Surrogate-model predictions

## HfO2 (hafnium oxide) (Pca21, No. 29), La on the Hf site neighboring Na on the Hf site (La_Hf–Na_Hf)
ML-predicted HSE06 results
remark: shallow levels aren't counted
transition level (−2/−4) above E_v: 1.91 eV

## HfZrO4 (Pc), P on O's site next to Zn on Hf's site, an ordered alloy
surrogate HSE06 results
remark: shallow levels aren't counted
transition level (+3/+1) above E_v: 2.65 eV